Rough figures, taken from calculations and perturbed at random

According to approximate DFT-HSE06, a Cl–Cl defect pair (Cl_Te–Cl_Te) in ZnTe (zinc telluride) in F-43m (remark: the host may rearrange around Cl_Te–Cl_Te(0); the host may rearrange around Cl_Te(-1)) has an association energy (Cl_Te′ + Cl_Te^• ⇌ (Cl_Te-Cl_Te)^×, positive means attraction) of 0.54 eV.

According to approximate DFT-r2SCAN, Co migration by the interstitial mechanism in AlN in P63mc (wurtzite, charge +1, unpaired electrons: 2) has a (0 0 1) in-plane migration barrier of 2.26 eV.